# Machine-learning estimates for real and hypothetical materials

Compound & Space group & Method & Remark & Result \\
\hline
AlCo₄Pd & #11 & ML-r2SCAN & - & bulk elastic modulus 183 GPa \\
glassy Hf-La-Zr-O-N (cation ratio Hf:La:Zr = 47:38:15, N/(N+O) = 0.43) & - & ML-r²SCAN+rVV10 & a learned potential made the glass & formation energy per atom (E_form) -2.8 eV atom⁻¹ \\